# Surrogate-model predictions (not first-principles results)

compound & method & density [g/cm³] \\
\hline
amorphous Te-Se-Ge (32 at.% Se and 25 at.% Ge, balance Te) & an ML model of a learned potential & 4.76 \\